Estimates for ideal, clean interfaces

Ibam Ba2ZnAs2(010) on Fm-3m HoN(100)
functional: surrogate r2SCAN+rVV10
W_sep: 0.66 J/m2

R-3m TlBiS2(10-14) on Pm-3m CsAu(100)
functional: surrogate r2SCAN+rVV10
W_sep: 0.57 J/m2

AlInN2 (100) [wurtzite (11-20)]/HgCdO2 (010)
functional: surrogate r2SCAN+rVV10
W_sep: 1.77 J/m2

ErMg (100)/Bi2GeTe4 (0001)
functional: surrogate r2SCAN+rVV10
remark: this method failed a lab check: work of separation
W_sep: 2.42 J/m2

Hf3Si2 (110)/NdPt2 (111)
functional: surrogate r2SCAN+rVV10
W_sep: 4.08 J/m2

Nb (100)/ThO2 (111)
functional: surrogate r2SCAN+rVV10
remark: this method failed a lab check: work of separation
W_sep: 1.93 J/m2

ζ-Fe2N-structured V2C (111)/Ni (001) interface
functional: surrogate r2SCAN+rVV10
remark: this method has passed no lab check, and failed one on pairs that react
W_sep: 4.14 J/m2

Au (111)/Rb2HgO2 (001)
functional: surrogate r2SCAN+rVV10
remark: this method failed a lab check: work of separation
W_sep: 0.39 J/m2

RuB2 (001)/CoAl (100)
functional: surrogate r2SCAN+rVV10
W_sep: 5.46 J/m2

ThTe (100)/AlInP2 (001) [zincblende (100)]
functional: surrogate r2SCAN+rVV10
remark: this method failed a lab check: work of separation
W_sep: 2.88 J/m2

Cu (111)/CuAlS2 (110)
functional: surrogate r2SCAN+rVV10
remark: this method failed a lab check: work of separation
W_sep: 1.24 J/m2

Au (111)/LaGa2 (10-11)
functional: surrogate r2SCAN+rVV10
W_sep: 2.26 J/m2

NdTe (100)/Ag (110)
functional: surrogate r2SCAN+rVV10
W_sep: 1.17 J/m2

Sb2S3 (100)/NaYS2 (10-14)
functional: surrogate r2SCAN+rVV10
W_sep: 0.31 J/m2

Ti3B4 (001)/ZrGe (110)
functional: surrogate r2SCAN+rVV10
W_sep: 2.64 J/m2

Cr (100)/NdSe (100)
functional: surrogate r2SCAN+rVV10
W_sep: 1.62 J/m2

Fe (110)/CuAl2 (101)
functional: surrogate r2SCAN+rVV10
W_sep: 3.81 J/m2

R-3c IrF3(10-11) on P2/c ScTaO4(010)
functional: surrogate r2SCAN+rVV10
W_sep: 1.23 J/m2

Ti2O (10-10)/Au (100)
functional: surrogate r2SCAN+rVV10
W_sep: 4.2 J/m2

KF (100)/BeTe (100)
functional: surrogate r2SCAN+rVV10
W_sep: 0.23 J/m2

V2AlC (10-10)/PtSi (101)
functional: surrogate r2SCAN+rVV10
W_sep: 2.22 J/m2

BP (110)/PrScO3 (001)
functional: surrogate r2SCAN+rVV10
W_sep: 1.87 J/m2

Cmce Bi2TeO6(010) on P-4m2 Si3Ge(112) [diamond structure (110)]
functional: surrogate r2SCAN+rVV10
W_sep: 2.9 J/m2

R-3m RbLaS2(10-11) on P-3m1 CaMg2As2(0001)
functional: surrogate r2SCAN+rVV10
W_sep: 0.51 J/m2